Neural-network predictions for real and hypothetical materials (not calculations).

According to ML-r2SCAN+rVV10, C8H12Br2AuN6 [P21/c] has a bulk modulus of 13.8 GPa.

According to ML-r²SCAN, cubic ZrRuRhSn [F-43m] has a bulk modulus of 193 GPa.